Rough figures, taken from calculations and perturbed at random

With approximate HSE06, we obtain for Ga substituting for Ge and the Ga-on-Ge substitution on neighbouring sites in rutile GeO2 (P42/mnm) a -1/-2 thermodynamic level below the CBM of 2.55 eV.